Estimated by a model fitted to DFT

| Compound | Method | Remark | Work of separation per unit area [J m-2] |
|---|---|---|---|
| fcc Pb(100)/L10 NbIr(101) interface | ML-r2SCAN+rVV10 | - | 2.1 |
| Pm-3m ThRh3(100) on Pm-3m Cu3Au(110) | ML-r2SCAN+rVV10 | - | 3.7 |
| P4/mbm YB4(001) on Fm-3m NaH(100) | ML-r2SCAN+rVV10 | this method failed a lab check: work of separation | 1.9 |
| C15 HfMo2(100)/hexagonal Pt2Ge(10-10) interface | ML-r2SCAN+rVV10 | - | 5.1 |